formula  space group  system  method  remark  result
Nb2S5  Pmma  (100) facet  ML-r2SCAN  -  vacuum work function 5.42 eV
cubic CaO (100)/orthorhombic Ca2SiO4 (110)  -  -  ML-r2SCAN+rVV10 with HSE06 band edges  -  valence band offset (CaO relative to Ca2SiO4) 1.01 eV
non-crystalline Si0.46Zr0.37Al0.17O1.615N0.2  -  -  ML-r2SCAN+rVV10  a learned potential made the glass  gravimetric density 3.68 g/cc
VTcTe  F-43m  (210) facet  ML-r2SCAN+rVV10  -  γ_surf 1.91 J/m2
cubic V3Sn (110)/monoclinic AlGa3N4 (010) [wurtzite (11-20)] Schottky contact  -  -  ML-r2SCAN+rVV10 with HSE06 band edges  this method failed a lab check  barrier height ΦBn 1.27 eV
BaAu3GaS4  R3  temperature: 300  ML-r2SCAN+rVV10  -  isotopically pure average lattice thermal conductivity at 300 K (r2SCAN, BTE) 0.65 W m-1 K-1
non-crystalline Ga34Te66  -  -  ML-r2SCAN+D3  a learned potential made the glass  formation energy -0.21 eV atom⁻¹
CdSc6S4  Cmcm  -  ML-r2SCAN  -  modulus of elasticity in shear 45.6 GPa
Ga0.8125Al0.1875Sb/In0.3125Al0.6875As0.125Sb0.875 heterojunction on GaSb(001)  -  -  ML-HSE06 with spin–orbit coupling  this method failed a lab check  valence band offset (Al0.1875Ga0.8125Sb relative to In0.3125Al0.6875As0.125Sb0.875) 0.20 eV
OsGe2  C2/m  (131) surface  ML-RPBE  -  DFT-RPBE OH adsorption energy -0.16 eV
Mg3Ge  I4/mmm  -  ML-r2SCAN  -  estimated band gap 0.00 eV
non-crystalline Ga45S55  -  -  ML-r2SCAN with HSE06's shift  a learned potential made the glass; this method failed a lab check  estimated Tauc gap 2.39 eV